tetragonal Pd7InSb2 [I4/mmm] by ML-DFT-r2SCAN → −ε′/ε″ (633 nm) 0.51
TiVAl2 [P4/mmm] by ML-DFT-r2SCAN → −ε′/ε″ (633 nm) 0.05
TlMg12Zn5 [P-3m1] by ML-DFT-r2SCAN → −ε′/ε″ (633 nm) 1.71
Bi7Cu2P3S5 [P3m1] by ML-DFT-r2SCAN → −ε′/ε″ (633 nm) 0.00
monoclinic MnSbGa4 [P2_1/m] by ML-DFT-r2SCAN → −ε′/ε″ (633 nm) 0.17
cubic ZnIrTi [Fm-3m] by ML-DFT-r2SCAN → −ε′/ε″ (633 nm) 0.02
tetragonal ScCo5Al4 [P4/mmm] by ML-DFT-r2SCAN → −ε′/ε″ (633 nm) 0.02
tetragonal Cs2CaSnRh8 [I-4m2] by ML-DFT-r2SCAN → −ε′/ε″ (633 nm) 0.34